CuRhAg (P4/nmm), (101) surface; ML-RPBE; CO adsorption energy (RPBE) -1.44 eV
Ca2Cu9Ga3 (Cmcm, #63), (110)-oriented surface; ML-RPBE; energy of hydrogen adsorption with the revised Perdew–Burke–Ernzerhof (RPBE) functional -0.35 eV
Hf8N (P2/m, #10), (10-1)-oriented surface; ML-RPBE; energy of oxygen adsorption with the revised Perdew–Burke–Ernzerhof (RPBE) functional -3.27 eV
Hf14NbSn (Cmmm), (001) surface; an ML model of the study of adsorption in HSE06 (starting from r²SCAN's structures); H adsorption energy (HSE06) -1.23 eV
CsBiTe2 (C2/c), (010) surface; an ML model of the study of adsorption in HSE06 (starting from r²SCAN+rVV10's structures); H adsorption energy (HSE06) 1.03 eV
Cu3H2 (R-3c, #167), (01-12)-oriented surface; ML-RPBE; energy of nitrogen adsorption with the revised Perdew–Burke–Ernzerhof (RPBE) functional 1.19 eV
Sr3PdZn (P21/m), (100) surface; an ML model of the study of adsorption in HSE06 (starting from r²SCAN's structures); O adsorption energy (HSE06) -2.20 eV
V12SnGa3 (Pmmm, #47), (031)-oriented surface; an ML model of the study of adsorption in HSE06+D4 (starting from r²SCAN's structures); HSE06-D4 Ead of F -2.45 eV
ZrWAl (Amm2, #38), (100)-oriented surface; an ML model of the study of adsorption in HSE06 (starting from r²SCAN's structures); C adsorption energy (HSE06) 1.53 eV
Pd5F (P-3m1, #164), (01-11)-oriented surface; an ML model of the study of adsorption in HSE06 (starting from r²SCAN's structures); H adsorption energy (HSE06) -0.84 eV
Sb2Ga (Pmma, #51), (001)-oriented surface; an ML model of the study of adsorption in HSE06 (starting from r²SCAN's structures); S adsorption energy (HSE06) 0.15 eV
Zr2CaSb2 (C2/m), (11-2) surface; ML-DFT (r2SCAN); r2SCAN Ead(OH) -2.38 eV
Sn7Al (Fm-3m, #225), (111)-oriented surface; ML-DFT (r2SCAN); E_ads(F) from r2SCAN -1.24 eV
Ba4WGe5Sb5 (P4/n, #85), (001)-oriented surface; an ML model of the study of adsorption in HSE06 (starting from r²SCAN's structures); H adsorption energy (HSE06) -0.04 eV
Mn2CuAl3 (P4mm, #99), (001)-oriented surface; ML-RPBE; energy of hydrogen adsorption with the revised Perdew–Burke–Ernzerhof (RPBE) functional -0.25 eV
CdInAsS (Pmn21, #31), (110)-oriented surface; ML-BEEF-vdW, on RPBE's structures; E_ads(S) from BEEF-vdW 0.33 eV
CaMg34B70 (P6/m, #175), (0001)-oriented surface; ML-RPBE; energy of carbon adsorption with the revised Perdew–Burke–Ernzerhof (RPBE) functional 2.57 eV
MnO2 (Pnma, #62), (100)-oriented surface; ML-RPBE; energy of oxygen adsorption with the revised Perdew–Burke–Ernzerhof (RPBE) functional 2.91 eV
CuTiTe2 (P21/m, #11), (10-1)-oriented surface; an ML model of the study of adsorption in HSE06+D4 (starting from r²SCAN's structures); HSE06-D4 Ead of H 0.43 eV
AlGe (Pnma), (011) surface; ML-RPBE; energy of hydrogen adsorption with the revised Perdew–Burke–Ernzerhof (RPBE) functional -0.15 eV
Zr11SbO24 (P1, #1), (001)-oriented surface; ML-RPBE; energy of hydrogen adsorption with the revised Perdew–Burke–Ernzerhof (RPBE) functional -0.13 eV
Pd3Zn4 (R-3m, #166), (01-15)-oriented surface; ML-DFT (r2SCAN); E_ads(O) from r2SCAN 0.30 eV
ScN (Fm-3m, #225), (100)-oriented surface; an ML model of the study of adsorption in HSE06+D4 (starting from r²SCAN's structures); HSE06-D4 adsorption energy of CO -0.91 eV
Cu4AuGa2 (Immm, #71), (101)-oriented surface; ML-DFT (r2SCAN); E_ads(C) from r2SCAN 3.69 eV